Predictions of a model fitted to DFT for real and hypothetical materials

junction between Cd0.4375Hg0.5625Te and MgTe on CdSe0.625Te0.375(001)
functional: ML-HSE06+SOC
remark: this method failed a lab check
valence band step from MgTe to Hg0.5625Cd0.4375Te: 1.06 eV

crystalline Mo3VC4 on a-HfO2
functional: ML-DFT (r2SCAN)
remark: a learned potential made the glass
work per unit area to separate the interface without relaxation: 1.27 J/m2

AlZn4FeGe7Au7 in C2/c
functional: ML-DFT (r2SCAN)
plasma frequency ωp: 3.50 eV

a-Hf0.6B0.4O1.8 deposited on GaN
functional: ML-r²SCAN with hybrid band edges
remark: a learned potential made the glass; this method failed a lab check
conduction-band offset ΔEc (barrier for electrons): 2.59 eV

tetragonal Rb2K2OAt2 in #139
functional: ML-hybrid DFT (HSE06)
high-frequency relative permittivity: 2.96

monoclinic Rb6PdGe2S8 in #12, Ge self-interstitial, defect formation energy minimized over growth conditions
functional: ML-r²SCAN+rVV10 with HSE06 band edges
remark: further charges may be stable
formation energy ΔEf with the Fermi level at the center of the bandgap: 2.22 eV

tetragonal lead tin telluride Pb3SnTe4 in #123, H interstitial, defect formation energy minimized over growth conditions
functional: ML-r²SCAN with HSE06 band edges
remark: further charges may be stable
formation energy ΔEf with the Fermi level at the center of the bandgap: 1.69 eV

GaSb/GaAs0.6875Sb0.3125 on GaSb(110)
functional: ML-HSE06+SOC
remark: this method failed a lab check
conduction band step from GaSb to GaAs0.6875Sb0.3125: -0.81 eV

monoclinic strontium lanthanum vanadium oxide Sr3LaV3O12 in #8, O-site vacancy, defect formation energy minimized over growth conditions
functional: ML-r²SCAN with HSE06 band edges
remark: further charges may be stable
formation energy ΔEf with the Fermi level at the center of the bandgap: -0.75 eV

junction between β-Al0.75In0.5Ga0.75O3 and β-Al1.5In0.25Ga0.25O3 on β-Al1.25In0.5Ga0.25O3(−201)
functional: an ML model of a dielectric-dependent hybrid+SOC
remark: this method failed a lab check
valence band step from β-Al1.5In0.25Ga0.25O3 to β-Al0.75In0.5Ga0.75O3: 0.49 eV

In3AsS4 in P4/mmm
functional: ML-r²SCAN+rVV10
heat of formation: -0.44 eV atom⁻¹

rhombohedral samarium gallium arsenide Sm2Ga2As in #166, (01-15) facet
functional: an ML model of the study of adsorption in HSE06+D4 (starting from r²SCAN's structures)
HSE06+D4 adsorption energy of nitrogen: -0.89 eV

triclinic K2AgTa6O12(PO4)3 in #1, (100) facet
functional: ML-DFT (r2SCAN)
γ_surf: 0.81 J/m2

β-Ga2O3(-201)/Zr3Au interface
functional: ML-r²SCAN with HSE06 band edges
remark: this method failed a lab check
φBn: -0.29 eV

junction between In0.1875Al0.0625Ga0.75Sb and In0.125Al0.6875Ga0.1875Sb on GaSb(110)
functional: ML-HSE06+SOC
remark: this method failed a lab check
conduction band step from In0.1875Al0.0625Ga0.75Sb to In0.125Al0.6875Ga0.1875Sb: 0.40 eV

amorphous Ni49W39B12
functional: ML-DFT (r2SCAN)
remark: a learned potential made the glass
formation energy: 0.12 eV atom⁻¹

Pm-3m ZrRu(110) on P41212 TeO2(110)
functional: ML-r²SCAN+rVV10 with HSE06 band edges
remark: this method failed a lab check
φBn: 1.67 eV

orthorhombic barium chromium fluoride BaCrF5 in #19, (001) facet, from the bulk band edges
functional: ML-hybrid DFT (HSE06)
ionization potential: 7.18 eV

HgCdO2(11-1) [C2/m]/Bi2Sn2O7(110) [Fd-3m] stack
functional: ML-r²SCAN+rVV10 with HSE06 band edges
valence band step from Bi2Sn2O7 to HgCdO2: 0.40 eV

ZrO2(101) [P4_2/nmc] with a MoO2(10-1) [P2_1/c] overlayer, fit 3
functional: ML-r²SCAN+rVV10 with HSE06 band edges
remark: this method failed a lab check
φBn: 2.24 eV

Sr2GeSe4(100) [Ama2]/Li2AgSb(100) [F-43m] stack
functional: ML-r²SCAN+rVV10 with HSE06 band edges
valence band step from Li2AgSb to Sr2GeSe4: -2.83 eV

orthorhombic silver aluminum oxide AgAlO3 in #62
functional: ML-r²SCAN+U
heat of formation: -1.68 eV atom⁻¹

orthorhombic strontium gallium arsenide SrGaAs in #62
functional: ML-DFT (r2SCAN)
shear modulus: 29.5 GPa

tetragonal silver indium aluminum selenide AgIn4AlSe8 in #111, 300 K
functional: ML-r²SCAN+rVV10
lattice contribution to thermal conductivity in the isotopically pure limit: 1.65 W/m-K